Estimates, from a fitted model

ML-estimated formation enthalpy [eV per atom]:
F13 Ge3 La1 O1: -3.01
H2 Hf1 O3 [#15]: -2.44
Li3GaH6 [P21/c]: -0.22
Ce1 Ge3 N5: -0.62
Bi1 K1: -0.44
Ce1 O1: -3.16
Rh2 Ta1: -0.55
K3NbF8: -3.27